Predictions of a model fitted to DFT for materials that may not exist:

ML-r2SCAN on a learned potential's paths run on Sr3As2S6 (R3c, No. 161), arsenic diffusion via vacancies, ion charge: 2, path: the easiest finished: E_mig = 0.89 eV